Estimates for ideal, clean interfaces

According to surrogate r2SCAN+rVV10, a ZrSi2(001)/CaTiO3(001) junction (remark: this method failed a lab check: work of separation) has an ideal work of separation (W_sep) of 1.29 J/m².

According to surrogate r2SCAN+rVV10, a MgAu(110)/CuScO2(10-10) junction (remark: this method failed a lab check: work of separation) has an ideal work of separation (W_sep) of 1.23 J/m².

At the surrogate r2SCAN+rVV10 level, a Ni2Si(101)/Au(111) junction shows an ideal work of separation (W_sep) of 2.71 J/m².

At the surrogate r2SCAN+rVV10 level, a Zr(10-10)/CaMg2N2(10-11) junction (remark: this method failed a lab check: work of separation) shows an ideal work of separation (W_sep) of 1.9 J/m².